Neural-network predictions for materials that may not exist (not simulated directly).

With ML-r2SCAN meta-GGA, we obtain for Hf(SeO4)2 in Pnma an εs of 10.6.
Calculations on a (2 0 1) slab of chromium manganese sulfide Cr7MnS16 in P4/mmm with ML-r2SCAN meta-GGA yield an electron work function of 5.68 eV.
With ML-r2SCAN meta-GGA, we obtain for the Sc-Zr-Ru compound Sc3ZrRu2 in P4/mmm a bulk elastic modulus of 106 GPa.
With ML-r2SCAN+rVV10, we obtain for amorphous Ni59Hf30Ti11 oxide (remark: a learned potential made the glass) a Young modulus of 124 GPa.
With ML-r2SCAN+rVV10 with HSE06 band edges, we obtain for rhombohedral Al2O3 (0001) with a TaSi2 (0001) overlayer (remark: this method failed a lab check) a Schottky barrier height for electrons of 4.22 eV.
Calculations on the (101) surface of CuGaF5 in C2/c with ML-r2SCAN meta-GGA yield a surface energy σ of 0.46 J/m2.
With ML-r2SCAN meta-GGA, we obtain for SrZrN2 in Pca21 a bulk elastic modulus of 91 GPa.
Calculations on a substitutional N impurity at the O site in potassium neodymium tungsten oxide KNdW2O8 in C2/m with ML-HSE06 hybrid DFT (remark: further charges may be stable; 4f levels left out) yield an ε(0/-1) − Ev of 2.06 eV.
Calculations on a dilute Mo impurity in fcc In with ML-r2SCAN meta-GGA yield a solution energy E_sol (elemental solute reference) of 2.06 eV.
With ML-r2SCAN+rVV10, we obtain for BL MgAl2Te4 (remark: this method failed a lab check) a W_sep of 0.226 J/m2.
Calculations on NiGe6Te2 in Pmm2 with ML-r2SCAN meta-GGA yield a ρ(300 K) of 39.3 micro-ohm cm.
With ML-r2SCAN+rVV10 with HSE06 band edges, we obtain for Cu on Hg's site in Cu2HgSiS4 in I-42m (in the growth that favours it most) (remark: further charges may be stable) a midgap formation energy of 0.13 eV.
Calculations on HfGa2 in contact with AlN (0001) with ML-r2SCAN meta-GGA yield a specific interface energy γi of 2.04 J/m2.
With ML-HSE06+D3, we obtain for TlCd2InO2(OH)4F2 in P1 a ΔEf of -1.35 eV per atom.
With ML-r2SCAN with HSE06 band edges, we obtain for a substitutional Zn impurity at the Se site in Mg3SeS2 in Immm (optimal growth conditions for forming the defect) (remark: further charges may be stable) a midgap formation energy of 2.01 eV.
Calculations on CuZn (110) bonded to TiAl-ended antiperovskite-type Ti3AlN (001) with ML-r2SCAN+rVV10 (remark: this method failed a lab check) yield an ideal work of separation of 2.87 J/m2.